Machine-learning estimates, not calculations

ML-predicted HSE06 run on alpha-Al2O3 (#167), Cu–Na defect pair (Cu_i–Na_Al) finished: complex binding energy (Na_Al^{2-} + Cu_i^{1-} ⇌ (Na_Al–Cu_i)^{3-}, positive means attraction) = -0.03 eV